Machine-learning estimates, not calculations

Task: estimate the surrogate r²SCAN+rVV10 result for Fm-3m YB12(110) on Pm-3m VTc(110).
Answer: work of separation 5.37 J/m²